Machine-learning estimates, not calculations

| crystal | symmetry | case | functional | result |
|---|---|---|---|---|
| La2O3 | P-3m1 | Cl on the O site paired with a O vacancy carrying total charge +3, hexagonal | estimated HSE06 | migration enthalpy 1.34 eV |
| Ge | Fd-3m | substitutional Y on the Ge sublattice diffusing with a Ge vacancy carrying total charge +3, diamond-cubic | ML-predicted r2SCAN | migration barrier 1.81 eV |
| bixbyite Sc2O3 | - | Re_Sc–V_Sc complex carrying total charge -3 | surrogate r2SCAN | diffusion barrier 2.81 eV |
| Si3N4 | - | Ge on interstitial sites in charge state +4, β-phase | ML-predicted r2SCAN | diffusion barrier 0.38 eV |
| HfO2 | - | substitutional B on the Hf sublattice diffusing with a Hf vacancy, q = -5, monoclinic | ML-HSE06 | long-range migration barrier 2.33 eV |
| Cu2O | Pn-3m | iodine migration by the interstitial mechanism, cuprite, charge +1 | ML-predicted r2SCAN | hopping barrier for long-range diffusion 0.4 eV |
| θ-Al2O3 | - | Ag_Al–V_Al complex in charge state -5 | ML-estimated r2SCAN | energy barrier for diffusion (excluding formation) 2.28 eV |
| rutile SnO2 | - | interstitially diffusing Cr, q = +2 | ML-estimated r2SCAN | diffusion barrier 0.78 eV |
| tetragonal SrTiO3 | - | interstitial H atoms [-1] | surrogate r2SCAN | activation energy for migration 0.88 eV |
| HfZrO4 | Pc | interstitial nitrogen diffusion, ordered ferroelectric, charge -1 | estimated r2SCAN | migration enthalpy 0.99 eV |
| fcc Au | - | Mo_Au-V_Au pair | estimated r2SCAN | rate-limiting migration barrier 1.06 eV |
| C | Fd-3m | interstitial Al atoms [0], diamond-cubic | ML-estimated r2SCAN | rate-limiting migration barrier 1.53 eV |
| ZrO2 | P21/c | Te migration by the vacancy mechanism, monoclinic, on O's site, paired with a vacancy of O, charge +2 | ML-HSE06 | energy barrier for diffusion (excluding formation) 2.75 eV |
| Ga2O3 | - | diffusing He interstitials in the +2 charge state, β-phase | surrogate r2SCAN | migration energy 0.72 eV |
| Y2O3 | Ia-3 | interstitial Bi atom with charge +1, bixbyite | estimated r2SCAN | activation energy for migration 1.23 eV |
| litharge-type SnO | - | Mn(i), q = +2 | surrogate HSE06 | rate-limiting migration barrier 0.62 eV |
| Rh | - | Zr substituting Rh and migrating via a Rh vacancy, fcc | estimated r2SCAN | activation energy for migration 1.87 eV |
| rhombohedral LiTaO3 | - | Ga on interstitial sites [+3] | ML-estimated r2SCAN | migration energy 1.82 eV |
| CdTe | - | interstitial Sc, q = +1, zinc-blende | surrogate r2SCAN | migration barrier 0.84 eV |
| In2O3 | Ia-3 | +4 state of diffusing W interstitials, bixbyite | ML-estimated r2SCAN | activation energy for migration 1.64 eV |
| GaP | F-43m | W_int, q = +2, zinc-blende | ML-estimated HSE06 | rate-limiting migration barrier 1.57 eV |
| zinc-blende ZnTe | - | As(i) in the +2 charge state | estimated r2SCAN | hopping barrier for long-range diffusion 0.62 eV |
| wurtzite GaN | - | diffusing Zr interstitials, q = +3 | ML-HSE06 | migration barrier 1.72 eV |
| GaAs | F-43m | interstitially diffusing Si [-2], zinc-blende | ML-predicted r2SCAN | migration energy 0.86 eV |